Within ML-DFT (r2SCAN), Mo2Mn3Co (R-3m) is found to have a cohesive energy E<sub>c</sub> of 4.2 eV atom⁻¹.